formula	symmetry	case	functional	remark	result
Mg₃Y on an amorphous ZrO₂ substrate	-	-	ML-r²SCAN	a learned potential made the glass	unrelaxed work of separation 2.7 J m-2
I-42m Cu2ZnGeS4(110) on R-3m RbYS2(10-14)	-	-	ML-r2SCAN+rVV10	this method failed a lab check	work per unit area to separate the interface into two free surfaces 0.6 J m-2
amorphous Ag38Zn28In25Mg9 oxide	-	-	ML-r²SCAN	a learned potential made the glass	static relative permittivity 15
Hf1 Sr1 Te3	#62	temperature: 300	ML-r2SCAN+rVV10	-	average lattice thermal conductivity κL at 300 K without isotope scattering (Boltzmann transport equation, r2SCAN) 1.2 W m⁻¹ K⁻¹
Li2BaP4O12	I-4	interstitial O, in the growth that favours it most	ML-r2SCAN with HSE06 band edges	further charges may be stable	midgap formation energy 1.9 eV
Al3Sc(111) on O-ended PtCoO2(0001) (delafossite structure)	-	-	ML-r2SCAN+rVV10	this method failed a lab check	reversible work per unit area to separate the interface into two free surfaces 4.3 J m-2
LiNiCrF6	P42nm	F migration by the vacancy mechanism, charge: -1, path: the easiest	ML-HSE06 on a learned potential's paths	-	migration energy barrier 0.4 eV
Ac1 Pt5	#191	(0001)-oriented surface	ML-r²SCAN	-	surface energy 1.8 J m-2
In1 O4 Sr1 Y1	#29	N_O defect	ML-r2SCAN with HSE06 band edges	further charges may be stable	ε(1-/0) − Ev 1.9 eV
ordered InAs₀.₅P₀.₅	#122	C_P defect	ML-HSE06	further charges may be stable	ε(1-/0) − Ev 0.0 eV
Ca(001) on CaZrO3(001) (orthorhombic perovskite structure)	-	-	ML-r2SCAN+rVV10	this method failed a lab check	reversible work per unit area to separate the interface into two free surfaces 1.1 J m-2
Si₀.₅₇Y₀.₃Sc₀.₁₃O₁.₅₃N₀.₁₇ glass	-	-	ML-HSE06	a learned potential made the glass	estimated band gap including tail states 5.0 eV
Ir1 Ni1 Si2	#31	(100)-oriented surface	ML-r²SCAN	-	vacuum work function 4.8 eV
ordered Ba₀.₈Ca₀.₂ZrO₃	#83	-	ML-HSE06	-	estimated bandgap energy 4.7 eV
Y₂Si₂O₇(110) covered by TiAl(101)	-	-	ML-r2SCAN+rVV10	this method failed a lab check	reversible work per unit area to separate the interface into two free surfaces 1.3 J m-2
F8 Mo1 V1	#121	-	ML-HSE06	-	estimated bandgap energy 1.9 eV